{"compound": "Li4Y3AsS8", "space_group": "Cmcm", "system": "(021) surface", "method": "ML-r²SCAN", "E_vac − E_VBM [eV]": 5.2}
{"compound": "cubic AlSb(110) on a cubic PbSe(100) substrate, coincidence cell 4", "method": "ML-r²SCAN+rVV10", "remark": "this method failed a lab check", "W_sep [J/m^2]": 0.5}